Crystal  Space group  System  Functional  Result
As7Fe8N  F-43m  (110) face  ML-RPBE  energy of hydrogen adsorption with the revised Perdew–Burke–Ernzerhof (RPBE) functional -0.27 eV
CuPdRhZn  F-43m  (331) face  ML-RPBE  RPBE adsorption energy of CO -1.87 eV
Ca2Ir3Ge  R-3m  (0001) surface  ML-RPBE  energy of hydrogen adsorption with the revised Perdew–Burke–Ernzerhof (RPBE) functional -0.70 eV
Ca3Ir2Rh  Pnma  (112) surface  ML-RPBE  energy of hydrogen adsorption with the revised Perdew–Burke–Ernzerhof (RPBE) functional -0.70 eV